Estimates for ideal, clean interfaces

Q: What does ML-r2SCAN+rVV10 give for the fcc Cu(100)/monoclinic Ta₆S(100) interface?
A: The work of separation is 3.2 J/m².

Q: What does ML-r2SCAN+rVV10 give for the bcc Nb(100)/fluorite-type DyH₂(110) interface?
A: The work of separation is 2.2 J/m².

Task: estimate the ML-r2SCAN+rVV10 result for Pnma NdScO3(101) on Fd-3m ZnCr2O4(100).
Answer: work of separation 2.7 J/m²

Q: What does ML-r2SCAN+rVV10 give for Cmcm CaAg(010) on P2/c MgWO4(110) (remark: this method failed a lab check: work of separation)?
A: The work of separation is 1.2 J/m².

Q: What does ML-r2SCAN+rVV10 give for the α-Al(111)/cubic Laves phase HfMo₂(110) interface?
A: The work of separation is 4.2 J/m².

Q: What does ML-r2SCAN+rVV10 give for the cubic ZnSe₂(110)/orthorhombic Zn₂SnO₄(010) [spinel (110)] interface?
A: The work of separation is 0.8 J/m².

Q: What does ML-r2SCAN+rVV10 give for Pm-3m CoAl(100) on P4/mmm Ba2Nb5O9(001)?
A: The work of separation is 2.5 J/m².

Task: estimate the ML-r2SCAN+rVV10 result for the hcp Os(10-10)/olivine-type BeAl₂O₄(100) interface (remark: this method failed a lab check: work of separation).
Answer: work of separation 2.6 J/m²

Task: estimate the ML-r2SCAN+rVV10 result for the TiSi₂(021) [Cmcm]/rhombohedral InF₃(10-11) interface (remark: this method failed a lab check: work of separation).
Answer: work of separation 1.4 J/m²

Q: What does ML-r2SCAN+rVV10 give for the monoclinic NbAs₂(001)/rhombohedral Ni₃C(01-12) interface?
A: The work of separation is 4.1 J/m².

Q: What does ML-r2SCAN+rVV10 give for the delafossite PtCoO₂(11-20)/trigonal NiTe₂(0001) interface?
A: The work of separation is 1.3 J/m².

Task: estimate the ML-r2SCAN+rVV10 result for Pnma TiSi(210) on Fm-3m Rh(111).
Answer: work of separation 4.6 J/m²

Q: What does ML-r2SCAN+rVV10 give for the monoclinic CuAl(11-2)/cubic SrS(100) interface (remark: this method failed a lab check: work of separation)?
A: The work of separation is 0.9 J/m².

Task: estimate the ML-r2SCAN+rVV10 result for the fcc Au(110)/tetragonal LaOBr(001) interface (remark: this method failed a lab check: work of separation).
Answer: work of separation 0.5 J/m²

Q: What does ML-r2SCAN+rVV10 give for the rhenium trioxide-structured ReO₃(110)–Re(0001) interface (remark: this method has passed no lab check, and failed one on pairs that react)?
A: The work of separation is 1.6 J/m².

Q: What does ML-r2SCAN+rVV10 give for the cubic TaN(100)/rhombohedral LaCuO₂(01-12) interface (remark: this method failed a lab check: work of separation)?
A: The work of separation is 1.4 J/m².

Q: What does ML-r2SCAN+rVV10 give for the hexagonal YB₂(10-11)/tetragonal Mo₅Si₃(100) interface?
A: The work of separation is 3.6 J/m².

Q: What does ML-r2SCAN+rVV10 give for the rock salt-structured VN(001)–W(110) interface (remark: this method has passed no lab check, and failed one on pairs that react)?
A: The work of separation is 2.9 J/m².

Task: estimate the ML-r2SCAN+rVV10 result for Fm-3m Al(111) on C2/m NbAs2(20-1).
Answer: work of separation 1.8 J/m²

Q: What does ML-r2SCAN+rVV10 give for the cubic ZrIr₃(110)/cubic GaP(100) interface (remark: this method failed a lab check: work of separation)?
A: The work of separation is 3.9 J/m².

Q: What does ML-r2SCAN+rVV10 give for the bcc Cr(111)/tetragonal NbTe₄(100) interface?
A: The work of separation is 2.2 J/m².

Q: What does ML-r2SCAN+rVV10 give for the rhombohedral Bi₄Se₃(0001)/bcc Mo(111) interface?
A: The work of separation is 2.2 J/m².

Q: What does ML-r2SCAN+rVV10 give for the D022 NbGa₃(001)/CsCl-type HoHg(111) interface?
A: The work of separation is 2.4 J/m².

Q: What does ML-r2SCAN+rVV10 give for Pm-3m LaPd3(110) on P42/mmc PtS(101) (remark: this method failed a lab check: work of separation)?
A: The work of separation is 2.4 J/m².